# Machine-learning estimates for materials that may not exist (not calculations)

ML-r2SCAN meta-GGA run on Sr₂MnCdMoN₂O₈ in Imm2, #44 finished: high-frequency dielectric constant = 4.0
ML-r2SCAN+rVV10 run on Tb (101̄1) (P6₃/mmc) on top of BeTe (100) (F4̄3m), fit 2 (remark: this method failed a lab check) finished: work of separation = 2.0 J/m^2
ML-r2SCAN with HSE06's shift run on amorphous Fe48Al28Ca16Si8 oxide (remark: a learned potential made the glass; this method failed a lab check) finished: predicted Tauc bandgap Eg = 4.3 eV
ML-r2SCAN+rVV10 with HSE06 band edges run on Y₃Ge₄ (001) (Cmcm)/LuVO₄ (110) (I4₁/amd) interface (remark: this method failed a lab check) finished: electron injection barrier = 0.4 eV
ML-r2SCAN meta-GGA run on a-ZrO₂ with a largely disordered Zr₃Ni overlayer, with 7 O/nm² at the interface (remark: a learned potential made the glass) finished: work per unit area to separate the interface without relaxation = 3.6 J/m^2
ML-r2SCAN meta-GGA run on a-HfO₂ with a Ru₃Tc overlayer (remark: a learned potential made the glass; this method failed a lab check) finished: Φm,eff = 4.3 eV
ML-HSE06 hybrid DFT run on amorphous As69Sc31 oxynitride with 28% N (remark: a learned potential made the glass) finished: predicted band gap including tail states = 3.6 eV
ML-r2SCAN+rVV10 run on two-layer ScAsS₄ slab (remark: this method failed a lab check) finished: work of separation = 0.24 J/m^2
ML-r2SCAN+U run on MgCuBi₂As₂O₁₀ in P1̄, #2, evaluated at temperature T = 300 K finished: kL (no isotope scattering) = 3.1 W/mK
ML-r2SCAN with HSE06's shift run on amorphous Ta37La27Ni23Bi13 oxide (remark: a learned potential made the glass; this method failed a lab check) finished: predicted Tauc bandgap Eg = 4.3 eV
ML-r2SCAN+rVV10 run on P63/mmc Ru(0001) on R-3c LaAlO3(11-20) (remark: this method failed a lab check) finished: work of separation = 1.5 J/m^2
ML-r2SCAN meta-GGA run on CaRu2Ga2B in P4/mmm finished: Drude plasma frequency = 3.8 eV